Values estimated by a neural network for possibly hypothetical materials:

ML-r2SCAN predicts that the (120) surface of Sr4Cd2MoWO12 in P-1 has a predicted energy gap at the surface of 2.03 eV.
ML-r2SCAN gives the (01-12) surface of BaRaCdMgSi2O8 in P3m1 a predicted energy gap at the surface of 3.15 eV.
ML-r2SCAN predicts that CrLaTeO6(2-1-12) surface in P-31c, trigonal has a predicted energy gap at the surface of 1.33 eV.
ML-r2SCAN+rVV10 gives SnAl2Te4(1 3 1) surface in Cccm, orthorhombic a predicted energy gap at the surface of 1.28 eV.
ML-r2SCAN predicts that a (-1 1 1) slab of disodium molybdate (Na2MoO4) in P-1, triclinic has a predicted energy gap at the surface of 4.46 eV.
ML-r2SCAN+rVV10 predicts that GaRa2SbS5(0 1 1) surface in Pnma, orthorhombic has a predicted energy gap at the surface of 2.59 eV.
ML-r2SCAN gives a (0 1 0) slab of lithium hexatitanate (Li2Ti6O13) in C2/m, monoclinic a predicted energy gap at the surface of 3.13 eV.
ML-r2SCAN predicts that IrNaF6(0001) surface in R-3, rhombohedral has a predicted energy gap at the surface of 0.16 eV.
ML-r2SCAN+U predicts that a (0001) slab of barium cobalt niobate (Ba3CoNb2O9) in P-3m1, trigonal has a predicted energy gap at the surface of 2.27 eV.
ML-r2SCAN predicts that the (001) surface of NaLi3GeO4 in I4/m has a predicted energy gap at the surface of 4.17 eV.
ML-r2SCAN+rVV10 gives the (01-1) surface of CuRu6O8(SO4)2 in P-1 a predicted energy gap at the surface of 0.16 eV.
ML-r2SCAN gives SmScY2S6(0 1 0) surface in P21/c, monoclinic (remark: 4f levels left out) a predicted energy gap at the surface of 2.02 eV.
ML-r2SCAN gives VKAs(10-11) surface in P63/mmc, hexagonal a predicted energy gap at the surface of 0.29 eV.
ML-r2SCAN gives LaRa2AsO6(1 0 -1) surface in P21/c, monoclinic a predicted energy gap at the surface of 3.26 eV.
ML-r2SCAN predicts that In2AlS5(1 1 0) surface in Pm, monoclinic has a predicted energy gap at the surface of 0.96 eV.
ML-r2SCAN+U gives BaC2Si2O7(0 0 1) surface in C2/c, monoclinic a predicted energy gap at the surface of 4.60 eV.
ML-r2SCAN+rVV10 predicts that Ba2SF2(1 0 3) surface in I4/mmm, tetragonal has a predicted energy gap at the surface of 2.84 eV.
ML-r2SCAN predicts that Sc2Y4Sr9N12(0 0 1) surface in C2, monoclinic has a predicted energy gap at the surface of 0.23 eV.
ML-r2SCAN+rVV10 predicts that NpRb2O2Cl4(1 0 0) surface in C2/m, monoclinic has a predicted energy gap at the surface of 1.51 eV.
ML-r2SCAN+U+rVV10 gives TlCoF6(1 1 2) surface in P-1, triclinic a predicted energy gap at the surface of 1.82 eV.
ML-r2SCAN predicts that VTaO5(1 0 1) surface in Pnma, orthorhombic has a predicted energy gap at the surface of 1.33 eV.
ML-r2SCAN+rVV10 predicts that the (010) surface of C3Si5YO4 in P21/c has a predicted energy gap at the surface of 1.38 eV.
ML-r2SCAN+rVV10 predicts that In3CuP2Te2(0 0 1) surface in P-4m2, tetragonal has a predicted energy gap at the surface of 0.37 eV.
ML-r2SCAN predicts that MoScN3(0 0 1) surface in P21/m, monoclinic has a predicted energy gap at the surface of 1.46 eV.
ML-r2SCAN+U gives the (021) surface of Ni3S4O10Cl2 in C2/m a predicted energy gap at the surface of 2.61 eV.
ML-r2SCAN+U predicts that the (10-10) surface of CaNiF6 in R-3m has a predicted energy gap at the surface of 1.77 eV.
ML-r2SCAN+U predicts that La3Te2V3O14(11-20) surface in R-3m, rhombohedral has a predicted energy gap at the surface of 1.10 eV.
ML-r2SCAN+rVV10 gives PdLi2F4(0 0 1) surface in P4/mmm, tetragonal a predicted energy gap at the surface of 1.44 eV.
ML-r2SCAN predicts that Zr2P2S(10-12) surface in P63/mmc, hexagonal has a predicted energy gap at the surface of 0.31 eV.
ML-r2SCAN predicts that Cd15Se4S8O3(0 1 0) surface in Pna21, orthorhombic has a predicted energy gap at the surface of 0.76 eV.
ML-r2SCAN gives a (3 1 1) slab of aluminium nitride (AlN) in Fm-3m, cubic a predicted energy gap at the surface of 2.96 eV.
ML-r2SCAN+U gives Al4CoO7(1 3 1) surface in Cmcm, orthorhombic a predicted energy gap at the surface of 2.82 eV.